Rough figures, taken from calculations and perturbed at random.

The approximate r2SCAN+rVV10 with HSE06 band edges data give the conduction offset (film less substrate) for P3121 Te(10-10) on Pbcn Rh2O3(010) as about -1.35 eV.
The predicted segregation energy (from the interior of Si0.25Ge0.75) for magnesium replacing germanium or silicon at the interface between the Ge layer and the Si$_{0.25}$Ge$_{0.75}$(001) substrate (areal density 1.59 × 10¹⁴ cm⁻²) (remark: the alloy is an ordered stand-in), using approximate r2SCAN, is about -0.32 eV.
Based on approximate r2SCAN+rVV10 with HSE06 band edges, the hole barrier for a Co$_{2}$MnSi(110) [Fm-3m] contact on KNbO$_{3}$(010) [Amm2] (remark: this method failed a lab check: a barrier's change between two metals on one substrate) is estimated at 3.24 eV.
The entry for vacancy-assisted diffusion of substitutional N on O sites in β-gallium oxide (1- charge state) records the approximate r2SCAN upper bound on the migration barrier (within the (0 0 1) plane) as 4.00 eV.
The entry for Sn for Si in the film (site 7, with 7 Ti and 3 Si as neighbours) at a contact of amorphous Ti0.62Si0.38 on Si, sample 2 records the approximate r2SCAN (VASP, relaxed, spin orbit: False) segregation energy from the bulk as about 1.0 eV.
The lowest energy found relative to the nearest pair (charge 0, 4.31 Å apart) obtained with approximate r2SCAN for a Zr atom occupying an In lattice site adjacent to a N atom occupying an O lattice site ($\mathrm{Zr_{In}}$–$\mathrm{N_{O}}$) in bixbyite indium oxide is about -0.04 eV.
The approximate r2SCAN upper bound on the migration barrier (in all three dimensions) for H hopping between interstitial positions in θ-alumina (1- charge state) is 2.2 eV.
Note that the approximate HSE06 binding energy (positive if they attract) (between neutral defects) for a W atom occupying an In lattice site adjacent to a C atom occupying an O lattice site ($\mathrm{W_{In}}$–$\mathrm{C_{O}}$) in c-indium oxide (remark: a level of C_O–W_In may be missing) is 2.43 eV.
With the approximate HSE06 functional, the transition level above valence band (-1/-2) for a C interstitial defect adjacent to Zn at a substitutional site ($\mathrm{C_{i}}$–$\mathrm{Zn_{Si}}$) in diamond cubic silicon (remark: Zn_Si–C_i can rearrange into a lower defect) works out to about 0.76 eV.
Within the approximate HSE06 approximation, the energy relative to the main interface site (in place of Si, in the first atomic layer of Si) for S substituting for Ge or Si at the Si$_{0.5}$Ge$_{0.5}$/Si(001) heterointerface (areal density 1.69 × 10¹⁴ cm⁻²) (remark: the alloy is an ordered stand-in) takes the value 0.00 eV.
Note that the approximate r2SCAN+rVV10 work of separation for the AlN(11-20) [P6$_{3}$mc]/HfO$_{2}$(010) [Pbca] interface is 5.49 J/m².
Here the transition level above valence band (+2/0) for a H interstitial defect adjacent to a C atom occupying a N lattice site ($\mathrm{H_{i}}$–$\mathrm{C_{N}}$) in β-silicon nitride (No. 176) is given by approximate HSE06 as -0.1 eV.
For interstitial H at the In$_{0.5}$Ga$_{0.5}$P/GaAs(001) interface (areal density 1.56 × 10¹⁴ cm⁻²), approximate r2SCAN gives the energy relative to the main interface site (as an interstitial, in the interior of In0.5Ga0.5P) as about -0.07 eV.
